Estimates, from a fitted model

Columns: ML-estimated zero-frequency dielectric constant; ML-estimated bulk modulus [GPa]; ML-estimated volume per atom [Å³]
Rb2MgTiO4: 9 57 17.3
strontium copper sulfide SrCuS3: 13 56 21
terbium calcium cobalt oxide Tb0.8Ca0.2CoO3: 18 201 10.4
calcium titanium iridium oxide CaTiIrO5: 24 122 12.1
Ba5Nb2P2O15 (space group P-3m1): 16 72 15.4
K2As3I11: 12 11.2 40
RbNa(NO3)2: 5.2 21.1 14.8
Ti2Ni(PSe5)2: 17 28.6 23
Ca3Nb6Si4O26: 31 98 12.5
strontium oxide Sr2O3: 12 87 15.4
Ba3BiPO3: 18 45.0 25
Li6Y2Si2P2O15: 9 98 10.6
BaCl2·H2O: 8.0 28.3 18.2
terbium lanthanum oxide TbLaO3: 28 143 15.4
cobalt europium titanium oxide CoEuTi2O6: 41 170 11.2
barium strontium titanium oxide Ba0.09Sr0.91TiO3: 430 166 12.0
lead titanium hafnium oxide PbTi0.24Hf0.76O3: 130 109 13.9
K0.1RbLi0.9SeO4: 5.8 26.0 16.8
copper aluminum chromium oxide CuAl0.58Cr0.42O2: 9 170 10.5
TiZnH4O5: 10 55 9.5
V0.86Mo0.14O2: 27 136 11.1
Sr2V2Zn3C4O14: 8 83 12.1
KI0.75Br0.25 (space group Fm-3m): 5.0 13.0 42
Ba2Y0.94Gd0.06NbCe0.016O6.032: 42 146 15.0
nickel bismuth oxide NiBi2O4: 20 66 14.7
Li5DyNb2RuO11: 18 119 10.5
cesium potassium bromide Cs0.85K0.15Br: 6.4 15.4 40
ZnH12P2O12: 5.6 29.8 9.1
LaMgSbO: 21 66 23
copper yttrium gallium oxide Cu4YGa3O10: 17 167 10.7
Ba2Mg0.99Zn0.01WO6: 18 137 13.3
lead manganese hafnium oxide PbMn0.8Hf0.2O3: 78 93 12.5